Machine-learning estimates, not calculations

## GaSe(0001) [P-6m2]/ZrS2(0001) [P-3m1] junction
ML-estimated r²SCAN+rVV10 results
ideal work of separation: 0.3 J/m²

## Be(0001) deposited on TiAl-terminated Ti3AlN(111)
ML-estimated r²SCAN+rVV10 results
remark: this method has passed no lab check, and failed one on pairs that react
ideal work of separation: 3.82 J/m²